Surrogate-model predictions

{"compound": "R-3m Bi(0001) on Fm-3m YB12(111)", "method": "ML-r²SCAN+rVV10", "ideal work of separation (W_sep) [J/m²]": 0.95}
{"compound": "P-6m2 WN(10-10) on Pnnm FeP2(001)", "method": "ML-r²SCAN+rVV10", "remark": "this method failed a lab check: work of separation", "ideal work of separation (W_sep) [J/m²]": 2.1}